CaZnSi2O6 in C2/c, Li on Ca's site | ML-r2SCAN with HSE06 band edges (remark: further charges may be stable) | E(-/0) - E_VBM 1.4 eV
tetragonal BeMgSe2 in I-42d, beryllium self-interstitial (Be_i) | ML-hybrid DFT (HSE06) (remark: further charges may be stable) | E(-/0) - E_VBM 3.4 eV
rhombohedral ordered In0.5Al0.5Sb in R3m, cobalt on the aluminum site (Co_Al) | ML-r2SCAN+rVV10 with HSE06 band edges (remark: further charges may be stable) | E(-/0) - E_VBM 0.1 eV
monoclinic TlS2IO8 in C2/m, oxygen self-interstitial (O_i) | ML-hybrid DFT (HSE06) (remark: further charges may be stable) | E(-/0) - E_VBM 1.8 eV
monoclinic ordered GeTe0.5Se0.5 in Pm, interstitial hydrogen atom (H_i) | ML-r2SCAN+rVV10 with HSE06 band edges (remark: further charges may be stable) | E(-/0) - E_VBM 0.0 eV
tetragonal ordered BeGe0.5Si0.5As2 in I-4, aluminum on the germanium site (Al_Ge) | ML-hybrid DFT (HSE06) (remark: further charges may be stable) | E(-/0) - E_VBM 0.0 eV
tetragonal BeMg3Te4 in P-4m2, vacant tellurium site (Va_Te) | ML-hybrid DFT (HSE06) (remark: further charges may be stable) | E(-/0) - E_VBM 2.7 eV
orthorhombic PtO2 in Pnnm, zinc on the platinum site (Zn_Pt) | ML-hybrid DFT (HSE06) (remark: further charges may be stable) | E(-/0) - E_VBM 0.2 eV
orthorhombic Y2SiO5 in Pnma, oxygen self-interstitial (O_i) | ML-hybrid DFT (HSE06) (remark: further charges may be stable) | E(-/0) - E_VBM 2.5 eV
Sn2SBr6 in P4/mnc, Br vacancy | ML-hybrid DFT (HSE06) (remark: further charges may be stable) | E(-/0) - E_VBM 1.9 eV
Ba4Sr2Y3Ta3O18 in P1, W on Ta's site | ML-hybrid DFT (HSE06) (remark: further charges may be stable) | E(-/0) - E_VBM 4.4 eV
GeO2 in P42/mnm, C on O's site | ML-r2SCAN with HSE06 band edges (remark: further charges may be stable) | E(-/0) - E_VBM 2.2 eV
tetragonal ordered ZnSn0.5Ge0.5P2 in I-4, vanadium on the tin site | ML-r2SCAN with HSE06 band edges (remark: further charges may be stable) | E(-/0) - E_VBM 0.6 eV
tetragonal La5NaSe8 in I-4, vacant sodium site (Va_Na) | ML-hybrid DFT (HSE06) (remark: further charges may be stable) | E(-/0) - E_VBM 0.1 eV
laurionite-type PbOHBr, vanadium on the hydrogen site | ML-r2SCAN with HSE06 band edges (remark: further charges may be stable) | E(-/0) - E_VBM 3.3 eV
orthorhombic Ta2ZnO6 in Pbcn, lithium on the zinc site (Li_Zn) | ML-DD-RSH-CAM (remark: further charges may be stable) | E(-/0) - E_VBM 1.6 eV
Ni8Rh15ZrO32 in P1, Mn on Zr's site | ML-r2SCAN with HSE06 band edges (remark: further charges may be stable) | E(-/0) - E_VBM 1.4 eV
orthorhombic InScS3 in Cmc21, magnesium on the indium site (Mg_In) | ML-r2SCAN+rVV10 with HSE06 band edges (remark: further charges may be stable) | E(-/0) - E_VBM 0.2 eV
cubic ordered Cd0.125Zn0.875Se in F-43m, lithium on the cadmium site (Li_Cd) | ML-hybrid DFT (HSE06) (remark: further charges may be stable) | E(-/0) - E_VBM 0.1 eV
Na7CuTePd3S6 in P213, Ti on Na's site | ML-r2SCAN+rVV10 with HSE06 band edges (remark: further charges may be stable) | E(-/0) - E_VBM 1.5 eV
orthorhombic NbSbO4 in Pna21, interstitial hydrogen atom (H_i) | ML-DD-RSH-CAM (remark: further charges may be stable) | E(-/0) - E_VBM 3.8 eV
CaBAsO5 in C2/c, N on O's site | ML-hybrid DFT (HSE06) (remark: further charges may be stable) | E(-/0) - E_VBM 2.4 eV
triclinic C8H6BrN in P-1, sulfur on the bromine site (S_Br) | ML-DD-RSH-CAM (remark: further charges may be stable) | E(-/0) - E_VBM 3.0 eV
β-BeO, carbon on the oxygen site (C_O) | ML-hybrid DFT (HSE06) (remark: further charges may be stable) | E(-/0) - E_VBM 4.3 eV